# Surrogate-model predictions for known or invented materials (not first-principles results)

RuSn6Al4Er6 [Immm] | ML-r²SCAN | plasmonic quality −ε1/ε2 at 633 nm: 0.01